Machine-learning estimates, not calculations

Task: estimate the ML-r²SCAN result for Mn migration by the interstitial mechanism in ZrO2 (P42/nmc) (tetragonal, charge +1).
Answer: migration barrier 1.9 eV